Estimates from a network trained on simulations for known or invented materials:

ML-PBEsol+U run on manganese(II) pyrophosphate (#148) finished: electronic permittivity = 3.14